Learned estimates of DFT results for possibly hypothetical materials.

At the ML-DFT (r2SCAN) level, Dy4Mg3Co2 (P2/m) shows an elastic constant C12 of 34 GPa.
According to ML-DFT (r2SCAN), the W-Ni-Be compound WNiBe (Pnma) has an elastic constant C12 of 187 GPa.
At the ML-DFT (r2SCAN) level, the scandium boride Sc2B (Pnma) shows an elastic constant C12 of 51 GPa.
According to ML-DFT (r2SCAN), Ca6Pu3Si12Pd13Rh3 (P-4m2) has an elastic constant C12 of 76 GPa.